However they are worded, all statements below give machine-learned estimates of the named method's results, not calculations or measurements. Some random noise has been added.

With ML-estimated r2SCAN, the segregation energy (best interface site versus semiconductor bulk, negative values favour pile-up) for Bi on a host lattice site at the plane of contact between Pt₃Sn and Ge(100) (remark: an idealized interface) is -1.2 eV.
The interfacial segregation energy obtained with ML-estimated r2SCAN for an extra Au atom between lattice sites at the interface of Ti₃Cu₄ on Si(100) (remark: an idealized interface) is -2.8 eV.
The segregation energy per atom (most stable interface position minus a position inside the semiconductor) that ML-estimated r2SCAN assigns to substitutional As at the interface that Ge(100) forms with Zr (remark: an idealized interface) is -1.4 eV.
The interface segregation energy (lowest-energy interface site minus semiconductor bulk site) that ML-estimated r2SCAN assigns to a single Pd interstitial at the plane of contact between Sn (white tin) and Si(111) (remark: an idealized interface) is -1.7 eV.
With the ML-estimated r2SCAN functional, the dopant segregation energy (positive if the dopant prefers the semiconductor interior to every interface site) for substitutional Bi on the Si site at the boundary between Si(100) and a film of Hf₀.₆Mg₀.₄O₁.₆ (remark: an idealized interface; a learned potential made the glass) works out to about -0.6 eV.
We report the ML-estimated r2SCAN dopant segregation energy for Al occupying one Ge site where CoSi meets Ge(111) (remark: an idealized interface) as -0.9 eV.
For the NiGe/SiGe(110) heterointerface hosting substitutional Sb (remark: an idealized interface), the interfacial dopant segregation energy expected from ML-estimated r2SCAN is -1.7 eV.
The short answer is that the ML-estimated r2SCAN interfacial dopant segregation energy for an interstitial Hf atom at the plane of contact between BaGe and Si(100) (remark: an idealized interface) is -1.2 eV.
Checked the ML-estimated r2SCAN segregation energy (dopant energy at the best interface site minus that inside the semiconductor) for a single Sc interstitial at the boundary between Si(111) and a film of Ir (fcc) (remark: an idealized interface) and got -2.8 eV.
